Estimates, from a fitted model

For each compound: ML-estimated bulk modulus K [gigapascals]; ML-estimated formation enthalpy [eV/at.]; ML-estimated thermal conductivity [W/mK]
Fe0.64B0.36HO2 110, -1.67, 4.84
Tl0.8051Rb0.0249Fe1.72Se2 29, -0.38, 1.16
Ho2Mg4CN6 110, -1.16, 3.54
Ho3PdC 90, -0.69, 2.11
KReTe4 19, -0.30, 1.84
Mg0.02Be0.98Gd2O4 140, -3.58, 2.89
Ge0.96B0.04 (Fd-3m) 76, 0.03, 10.0
ScO 170, -3.18, 36.9
Zn0.5Be0.5Te 56, -0.51, 11.4
CdAgO2 (C2/m) 110, -0.70, 5.1
KPH2SeO3 22, -1.65, 1.01
O5SiB1.5Al0.5 150, -2.99, 8.0
Sr5Bi14O26 40, -1.68, 1.44
Y2Bi6S3C2I5 28, -0.54, 0.73
Tm2Zr2O7 170, -3.84, 1.88
Ni15Si4 210, -0.39, 23.1
RbTlF4 39, -2.30, 1.36
Zr2N 160, -1.41, 27.8
VH7 15, 0.13, 5.4
Cd2Si 63, 0.02, 7.4
Mg0.01Zn0.99O 140, -1.82, 29.5
Ti2Sb2S7 36, -0.91, 1.21
ErAg15Sb2Se14 44, -0.30, 0.214
MnNbMo 210, -0.10, 23.1